Surrogate-model predictions

baddeleyite-type HfO₂, Oᵢ–Cuᵢ pair; ML-estimated HSE06; complex binding energy ((Cuᵢ–Oᵢ) (q = +2) from Cuᵢ (q = +2) + Oᵢ (q = 0), energy cost of separating the pair): 0.26 eV
cubic O₃Y₂ [Ia3̄, No. 206], Ge_{Y}–C_{O} pair; ML-HSE06; complex binding energy ((C_{O}–Ge_{Y}) (q = -1) from C_{O} (q = -2) + Ge_{Y} (q = +1), energy cost of separating the pair): 2.71 eV
wurtzite BeO, Cuᵢ–Li_{Be} pair; ML-estimated HSE06; complex binding energy ((Li_{Be}–Cuᵢ) (q = +1) from Li_{Be} (q = -1) + Cuᵢ (q = +2), energy cost of separating the pair): 1.86 eV
2H-MoS2 [P63/mmc], Cl on S's site next to interstitial Mn; ML-predicted HSE06 (remark: shallow levels aren't counted); donor level (0/+1) above E_v: 1.05 eV
cubic O₃Sc₂, Kᵢ–F_{O} pair; surrogate HSE06; complex binding energy ((F_{O}–Kᵢ) (q = 0) from F_{O} (q = -1) + Kᵢ (q = +1), energy cost of separating the pair): 0.75 eV
θ-Al₂O₃, Ta_{Al}–C_{O} pair; ML-estimated HSE06 (remark: shallow levels aren't counted); transition level (+4/+5) below E_c: 5.68 eV
diamond cubic Si, Al_{Si}–Ag_{Si} pair; estimated HSE06 (remark: shallow levels aren't counted); acceptor level (−1/0) above E_v: 0.62 eV
ZnSe [F-43m], Zr migration by the interstitial mechanism, zinc-blende, charge +4; ML-r2SCAN; migration barrier: 1.73 eV
ZrSiO4 [I41/amd], Be on Zr's site next to interstitial H; ML-HSE06; complex binding energy ((Be_{Zr}–Hᵢ) (q = -3) from Be_{Zr} (q = -2) + Hᵢ (q = -1), energy cost of separating the pair): -0.52 eV
zinc-blende Si₀.₅Ge₀.₅ [F4̄3m, No. 216], Se_{Ge}–C_{Ge} pair, ordered alloy structure; estimated HSE06 (remark: shallow levels aren't counted); donor level (0/+1) above E_v: 0.67 eV
β-Si3N4 [P63/m], Fe on Si's site next to interstitial H; surrogate HSE06; complex binding energy ((Fe_{Si}–Hᵢ) (q = 0) from Fe_{Si} (q = -1) + Hᵢ (q = +1), energy cost of separating the pair): 1.09 eV
wurtzite OZn [P6₃mc, No. 186], Crᵢ–Beᵢ pair; ML-HSE06; complex binding energy (Fermi energy at mid-gap, energy cost of separating the pair): -0.86 eV
A-type La₂O₃, Laᵢ–Ga_{La} pair; ML-estimated HSE06 (remark: shallow levels aren't counted); donor level (0/+1) below E_c: 0.88 eV
AlN [P63mc], Pt migration by the interstitial mechanism, wurtzite, charge +2; estimated r2SCAN; migration barrier: 1.79 eV
InGaZnO4 [P2/m], K on In's site next to interstitial Li, an ordered alloy; ML-estimated HSE06; complex binding energy ((K_{In}–Liᵢ) (q = -1) from K_{In} (q = -2) + Liᵢ (q = +1), energy cost of separating the pair): 0.99 eV
ceria (CeO₂), Nᵢ–V_{Ce} pair; ML-estimated HSE06; complex binding energy ((V_{Ce}–Nᵢ) (q = -3) from V_{Ce} (q = -4) + Nᵢ (q = +1), energy cost of separating the pair): 2.37 eV
wurtzite GaN, Nᵢ–Cd_{Ga} pair; ML-estimated HSE06; complex binding energy (neutral pair from neutral constituents, energy cost of separating the pair): 2.36 eV
3C-CSi [F4̄3m, No. 216], complex of an interstitial hydrogen atom and a vanadium-on-silicon substitution; surrogate HSE06 (remark: shallow levels aren't counted); donor level (0/+1) above E_v: 1.2 eV
h-BN [P63/mmc], C on B's site next to Nb on B's site; ML-predicted HSE06; complex binding energy (neutral pair from neutral constituents, energy cost of separating the pair): 0.83 eV
monoclinic ZrO2 [P21/c], Sc on Zr's site next to Zn on Zr's site; surrogate HSE06 (remark: shallow levels aren't counted); transition level (−3/−1) above E_v: 1.59 eV
alpha-quartz O₂Si, Oᵢ–Br_{O} pair; estimated HSE06; complex binding energy (neutral pair from neutral constituents, energy cost of separating the pair): 4.15 eV
YF3 [Pnma], S migration by the interstitial mechanism, orthorhombic, charge -2; ML-predicted HSE06; migration barrier: 1.09 eV
bulk 2H-S₂W [P6₃/mmc, No. 194], barium diffusing interstitially, doubly positive; ML-estimated r2SCAN; migration barrier: 1.5 eV
rutile O₂Sn [P4₂/mnm, No. 136], diffusion of tin-site iron via tin vacancies, net charge -5; ML-HSE06; migration barrier: 2.14 eV